Estimates from a network trained on simulations for materials that may not exist

- VNi3 on InAlAs2(001): ML-r2SCAN with HSE06 band edges (remark: this method failed a lab check) φ_Bn 0.6 eV